Compound, Symmetry, Functional, Remark, Minimum lattice thermal conductivity κ_min [W/(m·K)]
monoclinic PbSe₂Te₃Y₆, "C2/m, no. 12", ML-r2SCAN+rVV10, "probably metallic, and in good metals electrons carry most of the heat", 0.557
monoclinic Ir₄MgNiO₉, "Cc, no. 9", ML-r2SCAN+U, -, 1.18
orthorhombic ordered Y₃SiTe₀.₅Se₁.₅, "P222₁, no. 17", ML-r2SCAN+rVV10, "probably metallic, and in good metals electrons carry most of the heat", 0.713
monoclinic BaO₈P₂Si, "C2/m, no. 12", ML-r2SCAN, -, 1.50
tetragonal ordered Ba₀.₂₅Ca₀.₇₅Se, "P4/mmm, no. 123", ML-r2SCAN+rVV10, -, 0.594
orthorhombic BaGa₆Pd₂, "Immm, no. 71", ML-r2SCAN, "probably metallic, and in good metals electrons carry most of the heat", 0.633
Li5ReP4, Pmmn, ML-r2SCAN, -, 0.84
CsZr8Se9, P-6m2, ML-r2SCAN, "probably metallic, and in good metals electrons carry most of the heat", 0.738